Rough figures, taken from calculations and perturbed at random

{"compound": "monoclinic ZrO2", "system": "C substituting for O beside a C atom occupying an O site", "method": "approximate HSE06", "remark": "a level of C_O–C_O may be missing", "equilibrium binding energy at mid-gap [eV]": 4.28}